These calculated values have been blurred a little, so none is exact.

With the approximate DFT-HSE06 functional, the (+2/+1) thermodynamic transition level below the conduction band edge for the Si$_{\mathrm{Ga}}$-Mn$_{\mathrm{Ga}}$ associate in GaN works out to about 3.1 eV.
Within the approximate DFT-HSE06 approximation, the (+3/+1) thermodynamic transition level below the conduction band edge for the N$_{\mathrm{O}}$-Hf$_{\mathrm{Y}}$ associate in cubic O$_3$Y$_2$ takes the value 4.1 eV.
The entry for the Si$_{\mathrm{Hf}}$-La$_{\mathrm{Hf}}$ associate in zircon-type HfO$_4$Si records the approximate DFT-HSE06 (-1/-2) thermodynamic transition level below the conduction band edge as about 1.4 eV.
The (+2/+1) thermodynamic transition level below the conduction band edge that approximate DFT-HSE06 assigns to the N$_{\mathrm{i}}$-Si$_{\mathrm{Al}}$ associate in AlN is 3.9 eV.
Within the approximate DFT-HSE06 approximation, the (+3/-1) thermodynamic transition level below the conduction band edge for the Mg$_{\mathrm{Si}}$-B$_{\mathrm{C}}$ associate in 4H-CSi (remark: B_C–Mg_Si(+3) can rearrange into a lower defect; B_C–Mg_Si can rearrange into a lower defect) takes the value 3.0 eV.
The value we adopt for the approximate DFT-HSE06 (-2/-5) thermodynamic transition level below the conduction band edge of the Ta$_{\mathrm{Hf}}$-Mg$_{\mathrm{Hf}}$ associate in polar orthorhombic HfO$_2$ (Pca2$_1$) (remark: some electrons of Mg_Hf–Ta_Hf(-5) may be the host's own; Mg_Hf–Ta_Hf(-5) may not be converged) is 0.59 eV.
Density functional theory with approximate DFT-HSE06 puts the (+3/+2) thermodynamic transition level below the conduction band edge for the H$_{\mathrm{i}}$-N$_{\mathrm{O}}$ associate in beta-Ga$_2$O$_3$ at about 3.1 eV.
In the case of the La$_{\mathrm{Zr}}$-F$_{\mathrm{O}}$ associate in m-O$_2$Zr (remark: at or just beyond a band edge in HSE06), the (0/-2) thermodynamic transition level below the conduction band edge from approximate DFT-HSE06 is about -0.04 eV.
